Compound & Space group & Functional & Result \\
\hline
(001)-oriented Ti$_{3}$Re$_{2}$Cd surface & P4/mmm & ML-r2SCAN & F adsorption energy (r2SCAN) -2.29 eV \\
Sb in W at 850 K & - & ML-r2SCAN & ΔG$_{seg}$ (bulk → GB) -1.80 eV \\
LaSiN$_{2}$H & Pca2$_{1}$ & ML-r2SCAN & electron band mass 1.23 mₑ \\
Hf$_{2}$Zr$_{4}$Sb$_{7}$ & Pnma & ML-r2SCAN & E$_{f}$ -0.72 eV atom⁻¹ \\